Predictions of a model fitted to DFT for known or invented materials (not simulated directly).

Calculations on amorphous Si68Ta14Ni13Mg5 oxynitride with 40% N with ML-r²SCAN (remark: a learned potential made the glass) yield a static dielectric constant of 8.5. With ML-r²SCAN, we obtain for Hf25Y8.3Si1.4O65.3 glass (remark: a learned potential made the glass) a static dielectric constant of 18.6.